Learned estimates of DFT results for materials that may not exist (not simulated directly):

Formula	Symmetry	Theory	Energy separation to the next conduction band [eV]
BaAgLaTe2Se	Cmcm	ML-r²SCAN+rVV10	0.29